Estimates for ideal, clean interfaces

ML-r2SCAN+rVV10 run on Sb(0001) on ZrC(110) (rock salt structure) (remark: this method has passed no lab check, and failed one on pairs that react) finished: work of separation = 1.8 J/m^2
ML-r2SCAN+rVV10 run on bcc Mo (110)/monoclinic Ta2O5 (110) (remark: this method failed a lab check: work of separation) finished: work of separation = 1.7 J/m^2
ML-r2SCAN+rVV10 run on P-31m Ta2N(11-2-1) on P-3m1 PdTe2(0001) finished: work of separation = 2.2 J/m^2
ML-r2SCAN+rVV10 run on rhombohedral BaNiF6 (10-10)/hexagonal CdSe (10-10) finished: work of separation = 0.6 J/m^2